{"compound": "Ti3Mn2Rh", "space_group": "P-3m1", "method": "ML-DFT (r2SCAN)", "reflectance (λ = 450 nm) [%]": 56}
{"compound": "Ti₂O(PO₄)₂", "space_group": "C2/m, No. 12", "method": "ML-r2SCAN with spin–orbit coupling", "Eg (r2SCAN+SOC) [eV]": 3.2}